intermetallic Nb2Ir9Zn [P4/mmm] was studied in ML-r2SCAN, where its mean interband ε2 from 800 to 2500 nm equals 44.
Within ML-r²SCAN+rVV10, the potassium tin selenide K2SnSe3 [P-1] is found to have a vibrational free energy (100 K) of 13 meV/atom.